# Predictions of a model fitted to DFT for possibly hypothetical materials (not simulated directly)

We ran ML-r²SCAN+rVV10 on Chevrel phase CeMo6S8 and found that its shear modulus is 47.6 GPa.